Learned estimates of DFT results for materials that may not exist (not first-principles results)

ML-r2SCAN gives Mg2SrO3 [P-3m1] a vibrational Helmholtz free energy at 100 K of 58.0 meV per atom.